According to ML-r2SCAN+U, Na₃Mo₄F₁₉ (Imma) has a predicted minimum direct energy gap of 2.0 eV.
According to ML-r2SCAN+rVV10, a film of ZrGe₂(001) [Cmcm] on Pb(100) [Fm3̄m] has an interfacial contact potential of 0.5 eV.
According to ML-r2SCAN, SiInPN₄ (R3) has an electron polaron effective mass of 0.5 m0.
At the ML-r2SCAN level, Y3TiFe8 (R3m) shows a minimum plasma energy ħω_p of 2.6 eV.